ML estimates for possibly hypothetical materials

Calculations on N₂H₆AsF₅ in No. 34 with ML-r2SCAN+rVV10 yield an estimated band gap of 5.78 eV.

Calculations on the Ge₄CO₆(100) surface in No. 216 with an ML model of the study of adsorption in HSE06 (starting from r2SCAN's structures) yield an adsorption energy of OH by HSE06 of 0.84 eV.

With ML-r2SCAN+rVV10, we obtain for Sc₁₈.₇Hf₁₆.₈Al₁.₁O₆₃.₄ glass (remark: a learned potential made the glass) a Young's modulus of 144 GPa.

Calculations on FeCd₂O₃Br in No. 5 with ML-r2SCAN+U yield an estimated band gap of 1.84 eV.